These calculated values have been blurred a little, so none is exact

GaSb (F-43m), Hf migration by the vacancy mechanism, zinc-blende, on Ga's site, paired with a vacancy of Ga, charge -2; approximate r2SCAN (remark: At the lowest form or the saddle a carrier is only weakly bound, and spreads over much of the supercell); migration energy (in all three dimensions) 1.37 eV
SnO2 (P42/mnm), S in interstitial configuration, q = +2, rutile; approximate r2SCAN; migration barrier (along [0 0 1]) 1.27 eV
Y2O3 (Ia-3), Cl hopping via vacancies, bixbyite, on O's site, paired with a vacancy of O, charge +3; approximate HSE06; diffusion barrier (in all three dimensions) 2.02 eV
zinc-blende ZnSe, interstitial Ge atoms, q = +2; approximate HSE06; hopping barrier for long-range diffusion (in all three dimensions) 0.54 eV